## β-Al0.5In0.25Ga1.25O3/β-AlIn0.25Ga0.75O3 on β-AlGaO3(−201)
an ML model of a dielectric-dependent hybrid with spin–orbit coupling results
remark: this method failed a lab check
ΔEv (β-Al0.5In0.25Ga1.25O3 relative to β-AlIn0.25Ga0.75O3): 0.21 eV